Estimates, from a fitted model

For each compound: ML-estimated volume per atom [Å³]; ML-estimated incompressibility [GPa]; ML-estimated melting temperature [kelvins]
K3YC3O9 (space group Ama2), 14.35 39.3 1107
PrSnPd₀.₁Ni₀.₉, 21.8 85 1458
Rb₃BaGa₇TeO₁₅, 16.26 63 1496
Ce2(Zn2Ga)3, 19.14 76 1229
AgS₃I, 26.4 16.6 553
Ba₂CaRuO₆, 14.59 126 2034
Li₄Hf₂SnNF₁₃, 11.72 64 1074
BaW(PO₄)₂, 13.97 63 1431
Na₃Yb₅Cu₃S₇O₂₉, 12.86 61 1182
RbBrF2, 21.8 16.8 499
YbNd₂IO₄, 18.22 79 2172
K₂PtI₄, 41.5 11.0 762
vacancy-ordered double perovskite Cs₂ZrI₆, 43.9 11.3 1022
Gd2Mg2TeWO11, 12.06 139 1735
PbP2C4Br2Cl2O6, 20.5 12.3 612
Ce₁₃.₈₅La₀.₁₅Al₈Ge₃, 26.8 51 1356